Estimates for ideal, clean interfaces

ZrSi2-type HfGe2(010)/cubic PbSe(100) by surrogate r2SCAN+rVV10 (remark: this method failed a lab check: work of separation) → work of separation 1.17 J m⁻²
cubic TiW(110) [bcc (110)]/C15 NdPt2(110) by surrogate r2SCAN+rVV10 → work of separation 4.02 J m⁻²
rhombohedral KTbS2(0001)/orthorhombic Ag2O3(110) by surrogate r2SCAN+rVV10 → work of separation 0.95 J m⁻²
orthorhombic IrGe(001)/orthorhombic Si2N2O(100) by surrogate r2SCAN+rVV10 (remark: this method failed a lab check: work of separation) → work of separation 1.95 J m⁻²
F-43m BP(110) on P212121 Ag2SiO3(010) by surrogate r2SCAN+rVV10 → work of separation 1.86 J m⁻²
cubic La(111)/ZrSi2-type HfGe2(010) by surrogate r2SCAN+rVV10 → work of separation 3.07 J m⁻²
orthorhombic Sr2Nb2O7(010)/cubic PbTiO3(100) by surrogate r2SCAN+rVV10 → work of separation 1.32 J m⁻²
chalcopyrite MgGeAs2(110)/cubic Ge(111) by surrogate r2SCAN+rVV10 → work of separation 1.33 J m⁻²
tetragonal YSi2(001)/orthorhombic LaInO3(100) by surrogate r2SCAN+rVV10 (remark: this method failed a lab check: work of separation) → work of separation 1.52 J m⁻²
tetragonal Sn(100)/wurtzite-derived Mg2PN3(100) by surrogate r2SCAN+rVV10 (remark: this method failed a lab check: work of separation) → work of separation 0.75 J m⁻²
hexagonal Ta4AlC3(0001)/C15 PrMg2(111) by surrogate r2SCAN+rVV10 → work of separation 2.94 J m⁻²
Im-3 IrP3(100) on P-43m Cu3TaS4(100) by surrogate r2SCAN+rVV10 → work of separation 0.8 J m⁻²
P6/mmm LaZn5(10-10) on P63/mmc Be(10-11) by surrogate r2SCAN+rVV10 → work of separation 2.43 J m⁻²
rhombohedral RbDyO2(0001)/4H SiC(0001)A by surrogate r2SCAN+rVV10 → work of separation 0.5 J m⁻²
tetragonal HfH2(112)/tetragonal TiAl3(101) by surrogate r2SCAN+rVV10 → work of separation 3.04 J m⁻²
rhombohedral Pd20Te7(01-12)/cubic BaO(100) by surrogate r2SCAN+rVV10 (remark: this method failed a lab check: work of separation) → work of separation 0.93 J m⁻²
tetragonal V3B2(201)/hexagonal LaGa2(10-11) by surrogate r2SCAN+rVV10 → work of separation 2.77 J m⁻²
hexagonal Re(0001)/cubic RuSi(100) by surrogate r2SCAN+rVV10 (remark: this method failed a lab check: work of separation) → work of separation 4.66 J m⁻²
tetragonal TaAs(001)/hexagonal NiSb(10-10) by surrogate r2SCAN+rVV10 → work of separation 2.55 J m⁻²
orthorhombic Y4C5(010)/cubic MgPd(110) by surrogate r2SCAN+rVV10 → work of separation 2.05 J m⁻²
orthorhombic YGe(001)/1T-PtTe2(0001) by surrogate r2SCAN+rVV10 → work of separation 0.96 J m⁻²
tetragonal Rb2HgO2(001)/rhombohedral LiCoO2(10-14) by surrogate r2SCAN+rVV10 → work of separation 0.33 J m⁻²
fcc Au(100)/tetragonal Ti5Te4(100) by surrogate r2SCAN+rVV10 → work of separation 1.22 J m⁻²
Pm-3n Nb3Sn(100) on Im-3m Fe(110) by surrogate r2SCAN+rVV10 → work of separation 3.84 J m⁻²